1L-SnO/Pt3Sn(111) interface
functional: ML-r2SCAN+rVV10 with HSE06 band edges
remark: this method failed a lab check
Φ_Bn: 1.53 eV

In0.75Al0.25P/Hg0.125Zn0.125Mg0.75S on In0.5Ga0.5As(001)
functional: ML-HSE06 + spin-orbit coupling
remark: this method failed a lab check
valence band lineup (In0.75Al0.25P measured from Hg0.125Zn0.125Mg0.75S): 1.20 eV

InAs2Te4 in bilayer form
functional: ML-r2SCAN+rVV10
remark: this method failed a lab check
interfacial work of separation: 0.348 J/m2

sodium praseodymium sulfide NaPrS2 [Fd-3m, cubic], interstitial sodium
functional: ML-r2SCAN+rVV10 with HSE06 band edges
remark: further charges may be stable; 4f levels left out
E(+/0) - E_VBM: 2.78 eV

Sr2CeF8 [Immm]
functional: ML-r2SCAN
average electron effective mass: 36 m_0

Ag [Fm-3m], dilute Sn solute
functional: ML-r2SCAN
impurity solution energy relative to its pure element: 0.04 eV

glassy Ga16Ge42Te8S34
functional: ML-r2SCAN with HSE06's shift
remark: a learned potential made the glass; this method failed a lab check
predicted Tauc optical gap: 0.73 eV

melt-quenched amorphous Fe58Ni30Hf12
functional: ML-r2SCAN
remark: a learned potential made the glass
density: 9.38 g/cc